# A fitted model's guesses for real and hypothetical materials (not simulated directly)

Crystal  Method  Remark  Young–Dupré contact angle [degrees]
Li (110)/Li3PO4 (010)  ML-r2SCAN+rVV10  this method failed a lab check  86